{"compound": "Eu₂Mg₂GaCu₃O₈F₄", "space_group": "Imm2", "method": "ML-DFT-r2SCAN", "spin polarisation at Fermi level [%]": 100}
{"compound": "La₂Pt₄RhP₃", "space_group": "P4̄m2", "method": "ML-DFT-r2SCAN", "interband ε2 (5 eV)": 8.6}